Surrogate-model predictions

With ML-estimated r2SCAN+rVV10, we obtain for hexagonal Hf(10-11)/tetragonal CdGeAs2(100) (remark: this method failed a lab check: work of separation) a work of separation of 3.02 J/m².
Calculations on Re(0001) on MoC(10−11) (tungsten carbide structure) with ML-estimated r2SCAN+rVV10 (remark: this method has passed no lab check, and failed one on pairs that react) yield a work of separation of 4.89 J/m².